Q: What does ML-r2SCAN with HSE06 band edges give for a film of magnesium diboride on zinc oxide (10-10) (remark: this method failed a lab check)?
A: The electron barrier is -0.1 eV.

Task: estimate the ML-HSE06 + spin-orbit coupling result for a Ga$_{0.375}$Al$_{0.625}$As/Al$_{0.5}$In$_{0.5}$As heterostructure on InAs(001) (remark: this method failed a lab check).
Answer: electron barrier from the first layer into the second -0.2 eV